Neural-network predictions for possibly hypothetical materials (not first-principles results):

With ML-r²SCAN+U+rVV10, we obtain for Al2SeO6 in P2_12_12, No. 18 a shear modulus of 137 GPa.